Machine-learning estimates, not calculations

zinc-blende gallium arsenide [F-43m, cubic], diffusion of interstitial tantalum, doubly positive | ML-HSE | migration barrier: 1.91 eV
bixbyite indium oxide, defect pair of sulfur replacing oxygen and a nickel interstitial defect | surrogate HSE (remark: shallow levels aren't counted) | (+/0) level relative to the valence band maximum: 2.38 eV
monoclinic hafnium oxide, defect pair of a carbon interstitial defect and a lithium interstitial defect | ML-HSE | binding energy (C_i²⁻ + Li_i⁺ → (C_i–Li_i)⁻, > 0 is attractive): 1.14 eV
zinc-blende gallium phosphide [F-43m, cubic], defect pair of arsenic replacing phosphorus and a gallium-on-phosphorus antisite | estimated HSE (remark: shallow levels aren't counted) | (+/0) level relative to the valence band maximum: 0.35 eV
zinc-blende aluminum arsenide [F-43m, cubic], defect pair of magnesium replacing aluminum and nitrogen replacing arsenic | ML-HSE | binding energy (p-type limit, EF = Ev, > 0 is attractive): 0.71 eV
rhombohedral lanthanum aluminate [R-3c, rhombohedral], defect pair of selenium replacing oxygen and a vacancy on the aluminum sublattice | surrogate HSE | binding energy (Se_O²⁺ + V_Al³⁻ → (Se_O–V_Al)⁻, > 0 is attractive): 3.03 eV
disilicon dinitride oxide [Cmc2_1, orthorhombic], defect pair of arsenic replacing nitrogen and a silicon-on-nitrogen antisite | surrogate HSE | binding energy (As_N⁰ + Si_N⁻ → (As_N–Si_N)⁻, > 0 is attractive): 0.35 eV
wurtzite AlN [P63mc], Ta on Al's site next to interstitial Cl | surrogate HSE | binding energy (Ta_Al²⁺ + Cl_i⁰ → (Ta_Al–Cl_i)²⁺, > 0 is attractive): 0.59 eV
4H-SiC [P63mc], interstitial Cu next to interstitial Ni | surrogate HSE | binding energy (Cu_i⁻ + Ni_i⁰ → (Cu_i–Ni_i)⁻, > 0 is attractive): 0.73 eV
zinc-blende indium phosphide, defect pair of selenium replacing phosphorus and a chlorine interstitial defect | ML-estimated HSE | binding energy (Se_P⁺ + Cl_i⁻ → (Se_P–Cl_i)⁰, > 0 is attractive): 0.48 eV
monoclinic gallium oxide, defect pair of carbon replacing oxygen and a copper interstitial defect | ML-HSE (remark: shallow levels aren't counted) | (2+/+) level relative to the valence band maximum: 2.07 eV
monoclinic ZrO2 [P21/c], Al on Zr's site next to Ta on Zr's site | ML-estimated HSE | binding energy (EF = Ev + Eg/2, > 0 is attractive): 0.34 eV